Learned estimates of DFT results (not simulated directly):

With ML-r2SCAN+rVV10, we obtain for monolayer ZrSe2 on Os(0001) an energy per unit area to separate the interface into unrelaxed slabs of 1.47 J m-2.
Calculations on the (210) surface of CsF [Fm-3m] (from the bulk band edges) with ML-HSE06 yield an E_vac − E_VBM of 6.70 eV.
With ML-r2SCAN, we obtain for Sn and Zn on each other's sites in CuZnSn [F-43m] (charge: 0) a swap energy ΔE_swap for two nearby atoms of 0.61 eV.
Calculations on AgGe3(CO3)4 [I41md, no. 109] (absolute temperature 300 K) with ML-r2SCAN yield a lattice contribution to thermal conductivity in the isotopically pure limit of 1.11 W/(m K).
With ML-r2SCAN, we obtain for a-Sc19.8Hf14.3Ti2.6O63.4 (remark: a learned potential made the glass) a static relative permittivity ε_r of 20.6.
With ML-r2SCAN+rVV10, we obtain for P2As [P43212, no. 96] a directionally averaged lattice thermal conductivity κ_l at 300 K for a monoisotopic composition (Peierls–Boltzmann equation, r2SCAN) of 9.2 W/(m K).
With ML-r2SCAN+rVV10, we obtain for Pt(111) on Al2SiO5(001) (andalusite structure) (remark: this method failed a lab check) a work of separation W_sep of 0.94 J m-2.
Calculations on a film of B2 PrMg(111) on hexagonal BaAgP(10-10) with ML-r2SCAN+rVV10 with HSE06 band edges (remark: this method failed a lab check; 4f levels left out) yield an n-SBH of 0.42 eV.
Calculations on the interface of Ge with SiGe (Ge content 62.5%) on Si0.75Ge0.25(110) with ML-HSE06+SOC (remark: this method failed a lab check) yield an electron barrier from Ge into Si0.375Ge0.625 of -0.05 eV.
With ML-r2SCAN+rVV10 with HSE06 band edges, we obtain for a film of orthorhombic Cu3Sn(001) on paraelectric BaAl2O4(0001) (remark: this method failed a lab check) an n-SBH of 2.06 eV.
Calculations on Cu2Cr3SnS8 [R-3m, no. 166] with ML-r2SCAN yield an E_form of -0.81 eV atom⁻¹.
Calculations on zirconium-magnesium-antimony amorphous alloy (59 at.% Zr, 26 at.% Mg and 15 at.% Sb) with ML-r2SCAN with HSE06's shift (remark: a learned potential made the glass; this method failed a lab check) yield a predicted Tauc gap of 2.46 eV.
Calculations on single-layer ZrS3/Sn(100) with ML-r2SCAN+rVV10 yield an energy per unit area to separate the interface into unrelaxed slabs of 0.36 J m-2.
Calculations on Ni6Pt5Sn [Immm, no. 71] with ML-r2SCAN yield a predicted band gap of 0.00 eV.
Calculations on single-layer GaTe/Pd(100) with ML-r2SCAN+rVV10 with HSE06 band edges (remark: this method failed a lab check) yield an n-SBH of 0.98 eV.
Calculations on Au on Te's site in Ca2TeF2 [I4/mmm] with ML-HSE06 (remark: further charges may be stable) yield a (1+/0) level relative to the valence band maximum of 0.79 eV.
Calculations on single-layer ZrS2/Ir(111) with ML-r2SCAN+rVV10 with HSE06 band edges (remark: this method failed a lab check) yield an n-SBH of 0.67 eV.
With ML-r2SCAN+rVV10, we obtain for the (2-1-16) surface of CsLaIn2Br6 [R3] (from the bulk band edges) an E_vac − E_VBM of 5.81 eV.
Calculations on Hf2OsPd [P4/mmm, no. 123] with ML-r2SCAN yield a bulk modulus B_0 of 194 GPa.
Calculations on the (010) surface of LaYScLuO6 [P-1] with ML-r2SCAN yield a surface formation energy of 1.30 J m-2.
With ML-r2SCAN, we obtain for Pt16CrZr15Mg48 [P1, no. 1] a bulk modulus B_0 of 80 GPa.
With ML-r2SCAN, we obtain for a film of CoGa3 on InP(110) an areal energy density of the interface of 0.82 J m-2.
With ML-r2SCAN, we obtain for the (110) surface of Er3LaS6 [Cmc21] a surface formation energy of 0.67 J m-2.
With ML-r2SCAN+rVV10, we obtain for a-Si20.4Li10B9.6O60.1 (remark: a learned potential made the glass) a formation energy of -2.78 eV atom⁻¹.
Calculations on the (001) facet of RbBiO2 [Pmmm, no. 47] with ML-r2SCAN+rVV10 yield an E_vac − E_VBM of 3.07 eV.
Calculations on Sr2PaSb3 [C2/m, no. 12] with ML-r2SCAN+rVV10 yield a valence-band hole effective mass of 1.31 m0.
Calculations on a film of WNi4 on AlP(110) with ML-r2SCAN yield an areal energy density of the interface of 0.74 J m-2.
With ML-r2SCAN, we obtain for Te in dilute solid solution in alpha-chromium an enthalpy of dissolution of the solute from its elemental form of 2.24 eV.
Calculations on K2NaTaSe4 [Fddd, no. 70] with ML-r2SCAN+rVV10 yield a m_e* of 1.57 m0.
Calculations on a film of Cr3Ga on Ge(110) with ML-r2SCAN with HSE06 band edges (remark: this method failed a lab check) yield an n-SBH of 0.50 eV.
With ML-r2SCAN, we obtain for Pb2(PO4)Cl [P21/c, no. 14] a m_e* of 0.74 m0.
Calculations on MnRh2Se4 [C2/m] with ML-r2SCAN yield a bulk modulus B_0 of 73 GPa.